Surrogate-model predictions

Task: estimate the estimated HSE06 result for a complex of Be on the Hf sublattice and an extra F atom between lattice sites at nearest-neighbour separation in monoclinic HfO2.
Answer: energy released by the reaction Be_Hf(-2) + F_i(-1) → Be_Hf–F_i(-3) 0.06 eV